Estimated by a model fitted to DFT

When Hf3AlN(021)/ZnO(10-10) is calculated with ML-predicted r2SCAN+rVV10 (remark: this method failed a lab check: work of separation), the work of separation is 2.89 J/m2.
We ran ML-predicted r2SCAN+rVV10 on P-3m1 Ag2F(10-10) on I4/mmm Pt2Si(112) and found that its work of separation is 1.97 J/m2.
When Ta(100)/SmRh(100) is calculated with ML-predicted r2SCAN+rVV10, the work of separation is 4.87 J/m2.
When P21/c Pd7Se2(10-1) on Pm-3m TmMg(100) is calculated with ML-predicted r2SCAN+rVV10, the work of separation is 4.23 J/m2.
When P63/mmc Ru2B3(10-11) on P42/mnm SnO2(100) is calculated with ML-predicted r2SCAN+rVV10 (remark: this method failed a lab check: work of separation), the work of separation is 2.7 J/m2.
We ran ML-predicted r2SCAN+rVV10 on Mo2N(001)/PtAs2(100) (remark: this method failed a lab check: work of separation) and found that its work of separation is 2.74 J/m2.
When Pnma NiGe(001) on P63/mmc Hf(0001) is calculated with ML-predicted r2SCAN+rVV10, the work of separation is 4.09 J/m2.
When CaSe(100)/RbPrSe2(10-11) is calculated with ML-predicted r2SCAN+rVV10, the work of separation is 0.31 J/m2.
We ran ML-predicted r2SCAN+rVV10 on LaMg3(100)/KLaO2(0001) (remark: this method failed a lab check: work of separation) and found that its work of separation is 0.21 J/m2.
We ran ML-predicted r2SCAN+rVV10 on AlB2(10-12)/TmAu(110) and found that its work of separation is 2.7 J/m2.
We ran ML-predicted r2SCAN+rVV10 on P63/mmc LiO(10-10) on Cmc21 BaZnF4(010) and found that its work of separation is 0.4 J/m2.
We ran ML-predicted r2SCAN+rVV10 on Rh(110)/LaRu2(111) and found that its work of separation is 3.79 J/m2.
We ran ML-predicted r2SCAN+rVV10 on MgAu(100)/MgPd(110) and found that its work of separation is 2.22 J/m2.
We ran ML-predicted r2SCAN+rVV10 on SnS(100)/MgAl2Se4(0001) and found that its work of separation is 0.25 J/m2.
When Cu(100)/CrB4(100) is calculated with ML-predicted r2SCAN+rVV10, the work of separation is 3.52 J/m2.
We ran ML-predicted r2SCAN+rVV10 on Pnma ZrGe(010) on Ibam Ba2ZnBi2(011) (remark: this method failed a lab check: work of separation) and found that its work of separation is 1.27 J/m2.
When CdZnTe2(001) [zincblende (100)]/ZnCl2(010) is calculated with ML-predicted r2SCAN+rVV10, the work of separation is 0.66 J/m2.
We ran ML-predicted r2SCAN+rVV10 on Be(0001) on a N-terminated Ti3AlN(111) substrate (remark: this method has passed no lab check, and failed one on pairs that react) and found that its work of separation is 3.23 J/m2.
When MoGe2(101)/TaS3(10-2) is calculated with ML-predicted r2SCAN+rVV10, the work of separation is 1.29 J/m2.
We ran ML-predicted r2SCAN+rVV10 on ScSe(100)/MgPd(111) and found that its work of separation is 1.86 J/m2.
We ran ML-predicted r2SCAN+rVV10 on Si(100)/BaHCl(001) and found that its work of separation is 0.42 J/m2.
We ran ML-predicted r2SCAN+rVV10 on Hf5Te4(100)/Hf3Te2(001) and found that its work of separation is 0.39 J/m2.
When fcc Co(111)/Ni5Ge3(100) is calculated with ML-predicted r2SCAN+rVV10, the work of separation is 3.54 J/m2.
We ran ML-predicted r2SCAN+rVV10 on Pt3Ge(101)/PtF4(010) (remark: this method failed a lab check: work of separation) and found that its work of separation is 1.5 J/m2.